Machine-learning estimates, not calculations

crystal & functional & remark & ideal work of separation [J m-2] \\
\hline
L12 Ni$_3$Si(110)/cubic Sc$_2$O$_3$(110) interface & ML-predicted r²SCAN+rVV10 & this method failed a lab check: work of separation & 2.3 \\